Surrogate-model predictions

{"compound": "hexagonal ZrTe(101̄1) on tetragonal FePd(101)", "method": "ML-estimated r²SCAN+rVV10", "work of separation (WoS) [J/m²]": 2.68}
{"compound": "F-43m InP(110) on I4/mmm Rb2HgO2(001)", "method": "ML-estimated r²SCAN+rVV10", "work of separation (WoS) [J/m²]": 0.22}
{"compound": "cubic CoSi₂(110) on cubic LaZn(110)", "method": "ML-estimated r²SCAN+rVV10", "work of separation (WoS) [J/m²]": 3.37}
{"compound": "Fm-3m Au(111) on P-3m1 Ni2In3(10-10)", "method": "ML-estimated r²SCAN+rVV10", "work of separation (WoS) [J/m²]": 2.43}